Please note that all values here are machine-learned estimates of the indicated method's results, not actual calculations or measurements. Some random noise has been added.

As for boron at an interstitial site at the interface of magnesium on germanium(100) (remark: an idealized interface), the bulk-to-interface transfer energy (dopant energy at the best interface site minus that in the semiconductor) with ML-r²SCAN comes out at -2.80 eV.
ML-HSE06 puts the binding energy of the complex (neutral pair from neutral constituents, positive if bound) for a vacancy of O next to Cu on Ti's site in tetragonal SrTiO3 (I4/mcm) at about 4.57 eV.
For a pair of adjacent defects in 1L tungsten diselenide comprising an added molybdenum atom on top of the layer and tellurium occupying one Se site, we find the ML-HSE06 defect binding energy (pair and separate parts all uncharged, positive means bound) to be -0.5 eV.
ML-r²SCAN predicts the dopant segregation energy (positive if the dopant prefers the semiconductor interior to every interface site) for the palladium interstitial where europium (bcc) meets silicon(100) (remark: an idealized interface) to be -6.6 eV.
Question: For the aluminum(111)/Hf-ended hafnium diboride (0001) interface with a sheet density of 6.7e14 silicon atoms per cm² (remark: not checked against measurements), what is the interfacial work of separation in ML-r²SCAN? Answer: 1.7 J m-2.
In the ML-r²SCAN description of copper(111)/hafnium germanate (001) with 12.8 atoms/nm² of hydrogen between film and substrate (remark: not checked against measurements), the relaxed work of adhesion is 0.2 J m-2.
In this work, the segregation energy (energy change on moving the dopant from inside the semiconductor to its most stable interface site) for lanthanum monoselenide on silicon(111) with the iron interstitial at the interface (remark: an idealized interface) at the ML-r²SCAN level is about -0.91 eV.
The predicted trapping energy (energy released when the neutral cluster binds one more neutral interstitial) for an interstitial titanium atom added to a dopant-vacancy complex of composition BV in diamond-cubic Ge (Fd-3m), using ML-HSE06, is 4.1 eV.
In this work, the binding energy Eb (neutral pair from neutral constituents, > 0 is attractive) for the complex formed by a substitutional O impurity at the As site and interstitial Zn in zinc-blende BAs at the ML-HSE06 level is 3.5 eV.
The ML-r²SCAN data give the segregation energy (energy change on moving the dopant from inside the semiconductor to its most stable interface site) for gold at an interstitial site at the nickel germanide (MnP type)/silicon(111) interface (remark: an idealized interface) as -1.85 eV.
Evaluating the binding energy (positive if they attract) (between neutral defects) for P on B's site next to interstitial Cr in BN (F-43m) with ML-HSE06 gives about 1.61 eV.
For the Fe-Fe pair (Fe_i–Fe_Si) in zinc-blende Si0.5Ge0.5 (an ordered alloy), ML-HSE06 gives the binding energy (positive if they attract) (between neutral defects) as 1.9 eV.
